Formula & Space group & Method & Result \\
\hline
Al4B3C4 & P4/mbm & ML-r2SCAN meta-GGA & stiffness matrix element C$_{44}$ 63.0 GPa \\
K$_{3}$U$_{3}$Sb$_{3}$W$_{2}$O$_{24}$ & R3, #146 & ML-r²SCAN, of the electrons alone, at long wavelengths & refractive index (RI) 1.95 \\
Ba4Ca3Ga8Cu2Pd10 & C2/m & ML-r2SCAN meta-GGA & 700–1350 nm absorption cross section per volume of a sphere in water in the small-particle limit 5.56 μm²/μm³ \\
ScVSi3 & P63/mmc & ML-r2SCAN meta-GGA & optical reflectivity R at 450 nm 51.5 % \\